Estimates for ideal, clean interfaces

When an Al(001)/V-terminated V3Si(001) (A15 type) stack is calculated with estimated r2SCAN+rVV10 (remark: this method has passed no lab check, and failed one on pairs that react), the work of separation is 3.6 J/m².
We ran estimated r2SCAN+rVV10 on RuAl(110) on Al2SiO5(101) (andalusite structure) (remark: this method failed a lab check: a work of adhesion's change between two substrates) and found that its work of separation is 1.03 J/m².
When Fm-3m Cs2TeBr6(111) with a Fm-3m Co(100) overlayer is calculated with estimated r2SCAN+rVV10 (remark: this method failed a lab check: work of separation), the work of separation is 0.9 J/m².
When Pmmn Cu3Sn(100) with a P6_3/mmc Mg(10-10) overlayer is calculated with estimated r2SCAN+rVV10, the work of separation is 1.76 J/m².
We ran estimated r2SCAN+rVV10 on I-42d AgGaS2(101) with a Pnma SrZrO3(001) overlayer and found that its work of separation is 1.28 J/m².
When P21/c MoO2(010) on P-3m1 CaMg2N2(0001) is calculated with estimated r2SCAN+rVV10 (remark: this method failed a lab check: work of separation), the work of separation is 1.38 J/m².
When Fm-3m ScSb(100) on Pm-3m Ca3PN(100) is calculated with estimated r2SCAN+rVV10 (remark: this method failed a lab check: work of separation), the work of separation is 1.22 J/m².
When a Pd(001)/Si-terminated Mo5Si3(110) (W5Si3 type) stack is calculated with estimated r2SCAN+rVV10 (remark: this method has passed no lab check, and failed one on pairs that react), the work of separation is 4.12 J/m².
When Fd-3m C(111) on R-3c AlF3(0001) is calculated with estimated r2SCAN+rVV10, the work of separation is 0.99 J/m².
We ran estimated r2SCAN+rVV10 on I4/mmm ZrH2(112) with a Pmmn RuB2(110) overlayer and found that its work of separation is 2.87 J/m².
When Pm-3m Sr3BiN(110) with a P2_1/c Sr2B2O5(001) overlayer is calculated with estimated r2SCAN+rVV10, the work of separation is 0.9 J/m².
We ran estimated r2SCAN+rVV10 on Fm-3m Ir(111) on P3121 AlAsO4(0001) (remark: this method failed a lab check: work of separation) and found that its work of separation is 1.04 J/m².
We ran estimated r2SCAN+rVV10 on Fm-3m MgS(100) with an I4/mcm Zr2Si(101) overlayer (remark: this method failed a lab check: work of separation) and found that its work of separation is 1.09 J/m².
We ran estimated r2SCAN+rVV10 on P4_2/nmc HgI2(001) with a P6_3/mmc GaS(0001) overlayer and found that its work of separation is 0.18 J/m².
We ran estimated r2SCAN+rVV10 on Fm-3m Ir(111) with a Pm-3m BaNbO3(110) overlayer and found that its work of separation is 2.22 J/m².
We ran estimated r2SCAN+rVV10 on R-3m Ti5Al2C3(0001) on Im-3m Fe(110) and found that its work of separation is 4.92 J/m².
We ran estimated r2SCAN+rVV10 on Pbcn Mo2C(101) on P4/mbm YB4(100) and found that its work of separation is 3.76 J/m².
When P6/mmm YB2(11-20) with a Fm-3m Rh(111) overlayer is calculated with estimated r2SCAN+rVV10, the work of separation is 4.39 J/m².
When Fd-3m MgAl2O4(100) with a F-43m BeTe(110) overlayer is calculated with estimated r2SCAN+rVV10, the work of separation is 2.01 J/m².
We ran estimated r2SCAN+rVV10 on P-3m1 Ac2O3(0001) with a P6_3/mmc K3Bi(0001) overlayer and found that its work of separation is 0.31 J/m².
We ran estimated r2SCAN+rVV10 on Cmcm NiB(010) with a P-42_1c Pd4S(110) overlayer and found that its work of separation is 3.65 J/m².
When I4_1/a SrZnF4(101) with a Pnma Sr2Sn(101) overlayer is calculated with estimated r2SCAN+rVV10, the work of separation is 2.11 J/m².
We ran estimated r2SCAN+rVV10 on Pbca ZnAs(010) with a Fddd TiSi2(111) overlayer (remark: this method failed a lab check: work of separation) and found that its work of separation is 1.34 J/m².
When Im-3m K(111) on I4/mmm NbGa3(101) is calculated with estimated r2SCAN+rVV10, the work of separation is 1.12 J/m².
When P-6m2 WC(10-11) with a Fm-3m YP(100) overlayer is calculated with estimated r2SCAN+rVV10, the work of separation is 2.12 J/m².
We ran estimated r2SCAN+rVV10 on Cmcm BaPd(010) on P63/mmc MnSb(10-10) and found that its work of separation is 1.23 J/m².
We ran estimated r2SCAN+rVV10 on Pmn2_1 TaIrTe4(001) with a P4/nmm CuMnAs(100) overlayer and found that its work of separation is 0.88 J/m².
When Fm-3m CeO2(110) with a Fm-3m CoSi2(111) overlayer is calculated with estimated r2SCAN+rVV10 (remark: this method failed a lab check: work of separation), the work of separation is 1.35 J/m².
We ran estimated r2SCAN+rVV10 on R-3m LaCuO2(01-12) with a Pnma Bi2S3(100) overlayer and found that its work of separation is 0.48 J/m².
We ran estimated r2SCAN+rVV10 on Pmn2_1 Cu2ZnSiS4(010) with a P-3m1 HfS2(0001) overlayer and found that its work of separation is 0.37 J/m².
When Pnma Ni3B(001) on I-42d AgInS2(110) is calculated with estimated r2SCAN+rVV10 (remark: this method failed a lab check: work of separation), the work of separation is 2.11 J/m².
When a CuPd(110)/LaScO3(010) (orthorhombic perovskite type) stack is calculated with estimated r2SCAN+rVV10 (remark: this method failed a lab check: a work of adhesion's change between two substrates), the work of separation is 1.37 J/m².